# Learned estimates of DFT results for real and hypothetical materials

monoclinic Na5SiP3(110) surface in P21/c, monoclinic by ML-r²SCAN => ΔE_OOH* (r2SCAN) 2.55 eV
monoclinic Ga2AlLi5Se4S3 in C2, monoclinic, Se antisite on the Al site (Se(Al)), in the growth that favours it most by ML-r2SCAN+rVV10 with HSE06 band edges (remark: further charges may be stable) => energy of defect formation with the Fermi level at the gap centre 2.04 eV
orthorhombic lanthanum aluminum oxide (La3AlO6) in Cmc21, orthorhombic, (130) surface, from the bulk band edges by ML-HSE => ionisation energy 5.58 eV
Zn5Ge2Mo3N10 in P21/m by ML-GGA-PBEsol => K_0 203 GPa
non-crystalline NiSi (atomic ratio Ni:Si = 68:32) by ML-r²SCAN (remark: a learned potential made the glass; the modulus is about 15% above a fully relaxed glass's) => modulus of elasticity in tension 136 GPa
tetragonal platinum indium silicide (Pt5InSi) in P4/mmm, tetragonal by ML-r²SCAN => G 75 GPa
ZrSiSbTe glass (atomic ratio Zr:Si:Sb:Te = 35:18:8:39) by ML-r2SCAN+rVV10 (remark: a learned potential made the glass) => formation energy per atom -0.51 eV atom⁻¹
Pb(111) on ThO2(111) (fluorite structure) by ML-r2SCAN+rVV10 (remark: this method failed a lab check) => work of interfacial separation per unit area 0.46 J/m2
crystalline YAlC2/a-Al2O3 gate stack by ML-r²SCAN (remark: a learned potential made the glass) => W_sep (unrelaxed) 2.81 J/m2
monoclinic HZr(001) surface in C2/m, monoclinic by ML-RPBE => adsorption energy of atomic oxygen at the GGA-RPBE level -2.55 eV
hexagonal WN(0001) on top of CdS2H2(0001) [P-3m1] by ML-r2SCAN+rVV10 (remark: this method failed a lab check) => interface separation energy 1.89 J/m2
Sm6Cd2InAgS13 in P-1 by ML-r²SCAN (remark: 4f levels left out) => estimated energy band gap 1.77 eV
NiAl(110)/GeSe monolayer contact by ML-r2SCAN+rVV10 => W_ad (unrelaxed) 1.50 J/m2
triclinic samarium gold oxide (Sm3AuO6) in P-1, triclinic by ML-r2SCANh (remark: without LO-TO splitting) => highest-frequency Γ mode without LO–TO splitting 649 cm-1
tetragonal strontium niobium oxide (Sr2Nb8O11) in I4/mmm, tetragonal by ML-r²SCAN (remark: without LO-TO splitting) => highest-frequency Γ mode without LO–TO splitting 651 cm-1
orthorhombic scandium indium telluride (Sc7In2Te2) in Imm2, orthorhombic by ML-r2SCAN+rVV10 => G 39.5 GPa